Machine-learning estimates, not calculations

estimated hybrid DFT (HSE06) predicts that Siᵢ migration in rutile tin dioxide (P4₂/mnm) (charge state 0) has a migration barrier of 0.95 eV.